## Ce2Rh9P3 in Cmcm
ML-DFT (r2SCAN) results
lowest plasma frequency: 1.70 eV

## ordered Mg0.2Zn0.8Te in No. 156
ML-r²SCAN+rVV10 results
elastic constant (C13): 26 GPa

## SnMgHf2N in No. 123
ML-DFT (r2SCAN) results
unscreened plasma energy of free electrons: 4.65 eV

## Nb2Mn4O9 in No. 165
ML-r²SCAN+U and HSE06 results
highest polar longitudinal frequency: 766 cm-1

## MgSe2O5 (magnesium diselenite) in No. 15
ML-r²SCAN+rVV10 and HSE06 results
strongest infrared line: 708 cm-1

## Tl2SnGeF6 in Cm
ML-r²SCAN+rVV10 shifted to the HSE06 gap results
onset of direct absorption at 1 per μm: 4.16 eV

## GaCuF4 in No. 112
ML-r²SCAN+rVV10 results
density: 4.70 g/cm³

## LiNi4S8 in Pmm2
ML-DFT (r2SCAN) results
magnetisation: 0.012 T

## Ca7PoCl12 in No. 148
ML-r²SCAN+rVV10 shifted to the HSE06 gap results
onset of direct absorption at 1 per μm: 4.29 eV

## Mn3Ba4 in No. 139
ML-DFT (r2SCAN) results
elastic constant (C33): 25 GPa

## Bi2Te5O13 in No. 2
ML-r²SCAN+rVV10 shifted to the HSE06 gap results
onset of direct absorption at 1 per μm: 4.13 eV

## RhLa6As2Te3 in No. 12
ML-DFT (r2SCAN) results
least unscreened plasma energy over polarisations: 1.54 eV

## Ag5BiTe6 in C2/m
ML-r²SCAN+rVV10 results
colour CIELAB (L*): 75.2

## Nd5GaTe2 in Pbam
ML-r²SCAN+rVV10 results
hydrostatic bulk modulus: 56 GPa

## Li2SnI6 in R-3
ML-r²SCAN+rVV10 results
electron mass (in the ab plane): 0.77 m_e

## Amm2 BaTiO3(100) on top of R-3m Bi4Te3(10-14)
ML-r²SCAN+rVV10 with HSE06 band edges results
conduction offset (film less substrate): 0.29 eV

## HfNb2Mo in P4/mmm
ML-DFT (r2SCAN) results
interband ε2 (1.5 eV): 25.9

## CrSrF5 in No. 19, T/K = 300
ML-r²SCAN+U results
heat capacity weighted anharmonic linewidth percent of frequency: 5.00

## CsAg2TlCl6 in No. 146
ML-r²SCAN + spin-orbit coupling results
r2SCAN gap with the coupling: 0.79 eV

## Bi4SrO7 in No. 15, nitrogen-on-oxygen substitution, under the most favorable growth conditions for the defect
ML-r²SCAN with HSE06 band edges results
remark: further charges may be stable
formation energy with Fermi level at valence band top (charge +2): 1.09 eV

## TiMo2S4 in C2/m
ML-DFT (r2SCAN) results
Poisson ratio: 0.234

## ZnCuIr in No. 74
ML-DFT (r2SCAN) results
wavelength (dip in reflectance): 552 nm

## SnAl8Ca4Se11 (010) in No. 13, from the bulk band edges
ML-hybrid DFT (HSE06) results
electron affinity: 3.08 eV

## Ga(IO3)3 in Cc
ML-DFT (r2SCAN) results
longitudinal sound speed: 3.70 km/s

## F-43m ZnS(110) on top of R-3c TeO3(10-11)
ML-r²SCAN+rVV10 with HSE06 band edges results
conduction offset (film less substrate): 2.24 eV

## TaCuBa2O6 in No. 225
ML-DFT (r2SCAN) results
electron density of states mass: 9.3 m_e

## Sc8MgSiS10 in No. 2
ML-r²SCAN+rVV10 results
Debye temperature of the mean phonon frequency: 441 K

## NbGaSi3 in No. 163
ML-r²SCAN+rVV10 results
states at Fermi level: 0.302 per eV per atom

## Y3As2S in No. 71
ML-r²SCAN+rVV10 results
permittivity at 633 nm (ε1): 6.9

## Cu3Au2Sr in No. 12
ML-DFT (r2SCAN) results
width of hyperbolic range: 0.000 eV

## CuY2Si2 in No. 127
ML-DFT (r2SCAN) results
interband ε2 (3 eV): 14.3

## Gd2Pa2TiCoNi2O13 in P4mm
ML-r²SCAN+U results
volume: 12.1 Å³/atom